Surrogate-model predictions for materials that may not exist:

Calculations on a (0 0 1) slab of Y3PdRh [No. 63] with ML-r²SCAN yield an E_surf of 1.1 J/m².

Calculations on a (1 0 0) slab of ThPd2Ge2 [No. 129] with ML-r²SCAN yield a CO adsorption energy (r2SCAN) of -1.4 eV.

With ML-r²SCAN, we obtain for a (0 1 0) slab of Li4IrO5 [No. 2] an E_surf of 0.7 J/m².

With ML-r2SCAN+rVV10, we obtain for C4H4N6 [No. 43] an estimated band gap Eg of 4.1 eV.

With ML-r²SCAN, we obtain for YPd3Pt2 [No. 65] an estimated band gap Eg of 0.0 eV.

With ML-r2SCAN+rVV10, we obtain for amorphous Si61Al39 oxynitride with 16% N (remark: a learned potential made the glass) an energy of formation of -2.7 eV/atom.

Calculations on ordered AlSb0.8P0.2 [No. 123] with ML-r2SCAN+rVV10 yield a ΔEf of -0.1 eV/atom.

With ML-r²SCAN, we obtain for Zr8Zn9As6Ir3Rh [No. 215] a ΔEf of -0.8 eV/atom.

Calculations on a-Sn0.46Mg0.05S0.49 with ML-r2SCAN with HSE06's shift (remark: a learned potential made the glass; this method failed a lab check) yield an estimated E_Tauc of 0.9 eV.

Calculations on AlP/AlAs0.5P0.5 on In0.25Al0.75P(001) with ML-HSE06 with spin–orbit coupling (remark: this method failed a lab check) yield a ΔEc (AlAs0.5P0.5 relative to AlP) of 0.2 eV.

With ML-HSE, we obtain for a (0 1 0) slab of Sr3As4Te4 [No. 31] (from the bulk band edges) an ionization potential (IP) of 5.0 eV.

With ML-r2SCAN+rVV10 with HSE06 band edges, we obtain for C2/c Ba2ZnO3(001) on P63/mmc MoSe2(0001) a ΔEv (Ba2ZnO3 relative to MoSe2) of -0.5 eV.

With ML-r²SCAN, we obtain for Mn5Au8 [No. 217] a ΔEf of -0.2 eV/atom.

Calculations on the PbHfO3/LaGaO3 interface, pseudomorphic on KNbO3(001) with an ML model of a dielectric-dependent hybrid with spin–orbit coupling (remark: this method failed a lab check) yield a ΔEv (PbHfO3 relative to LaGaO3) of 0.8 eV.

Calculations on chalcopyrite CuInTe2(110) with a B1 LiF(100) overlayer with ML-r2SCAN+rVV10 (remark: this method failed a lab check) yield an interfacial work of separation of 0.2 J/m².

With ML-r²SCAN, we obtain for PbTa/Al2O3 (remark: a learned potential made the glass) an unrelaxed Wad of 0.3 J/m².